Machine-learning estimates, not calculations

BiTi8O7(010) on top of Ba3GeO(010) was studied in surrogate r²SCAN+rVV10 (remark: this method failed a lab check: work of separation), where its W_sep equals 1.13 J m-2.

Cd(10-10) on top of HfGe2(021) was studied in surrogate r²SCAN+rVV10, where its W_sep equals 1.23 J m-2.

Within surrogate r²SCAN+rVV10, LaCu2(0001) on top of Bi2O2Se(101) (remark: this method failed a lab check: work of separation) is found to have a W_sep of 2.2 J m-2.

Within surrogate r²SCAN+rVV10, Ba2MgWO6(111) on top of K2SO4(100) is found to have a W_sep of 1 J m-2.

hexagonal Co(0001) on top of Ba2Nb5O9(001) was studied in surrogate r²SCAN+rVV10, where its W_sep equals 1.87 J m-2.

A15 W(110) on top of tetragonal GeO2(110) was studied in surrogate r²SCAN+rVV10 (remark: this method failed a lab check: work of separation), where its W_sep equals 2.26 J m-2.

AgBr(100) on top of CsF(100) was studied in surrogate r²SCAN+rVV10, where its W_sep equals 0.33 J m-2.

Within surrogate r²SCAN+rVV10, TiIr3(110) on top of Ru(10-10) is found to have a W_sep of 5.1 J m-2.

Within surrogate r²SCAN+rVV10, cubic CdS(100) on top of Nb2Se9(001) is found to have a W_sep of 0.28 J m-2.

As(0001) on top of LaZn(100) was studied in surrogate r²SCAN+rVV10, where its W_sep equals 1.91 J m-2.

Within surrogate r²SCAN+rVV10, ScGe(001) on top of WSe2(0001) (remark: this method failed a lab check: work of separation) is found to have a W_sep of 0.51 J m-2.

Pt(111) on top of LaRu2(111) was studied in surrogate r²SCAN+rVV10, where its W_sep equals 3.87 J m-2.

P-3m1 Pd3P2S8(0001) on Pnma Ca3AsN(110) was studied in surrogate r²SCAN+rVV10, where its W_sep equals 0.71 J m-2.

Nb(110) on B-ended YB2(0001) (aluminium diboride structure) was studied in surrogate r²SCAN+rVV10 (remark: this method has passed no lab check, and failed one on pairs that react), where its W_sep equals 6.44 J m-2.

P63/mmc Pt2B(10-10) on I4/mmm In(101) was studied in surrogate r²SCAN+rVV10, where its W_sep equals 2.25 J m-2.

RuAl(110) on top of PbSe(110) was studied in surrogate r²SCAN+rVV10 (remark: this method failed a lab check: work of separation), where its W_sep equals 2.03 J m-2.

Within surrogate r²SCAN+rVV10, I4/mmm MoSi2(110) on Fm-3m SnTe(111) (remark: this method failed a lab check: work of separation) is found to have a W_sep of 1.16 J m-2.

Zr5Al3C(10-10) on top of Mo5Si3(110) was studied in surrogate r²SCAN+rVV10, where its W_sep equals 3.52 J m-2.

Ta6S(001) on top of BaCu4S3(010) was studied in surrogate r²SCAN+rVV10 (remark: this method failed a lab check: work of separation), where its W_sep equals 2.18 J m-2.

Ni3Si(110) on top of Bi2Ru2O7(100) was studied in surrogate r²SCAN+rVV10, where its W_sep equals 2.51 J m-2.

InTe(111) on top of YI3(0001) was studied in surrogate r²SCAN+rVV10 (remark: this method failed a lab check: work of separation), where its W_sep equals 0.24 J m-2.

P4/mmm FePt(101) on Pmmn RuB2(100) was studied in surrogate r²SCAN+rVV10, where its W_sep equals 3.88 J m-2.

Within surrogate r²SCAN+rVV10, ScS(100) on top of CuGaO2(01-12) (remark: this method failed a lab check: work of separation) is found to have a W_sep of 0.88 J m-2.

MgAl2O4(110) on top of RbO(001) was studied in surrogate r²SCAN+rVV10, where its W_sep equals 0.34 J m-2.